formula & symmetry & theory & remark & result \\
\hline
ScPd2In3 & Pmc21 & ML-DFT-r2SCAN & - & energy of formation -0.61 eV per atom \\
Hg0.0625Mg0.9375S/Zn0.6875Mg0.3125S0.5625Se0.4375 interface, pseudomorphic on GaP(001) & - & ML-HSE06 + spin-orbit coupling & this method failed a lab check & hole barrier from the first layer into the second -0.83 eV \\
Hf5Ge3 on CdTe(001) & - & ML-DFT-r2SCAN & - & interface energy 0.42 J/m² \\
La2PdCu4Ge3 & P-4m2 & ML-DFT-r2SCAN & - & plasma frequency 3.92 eV \\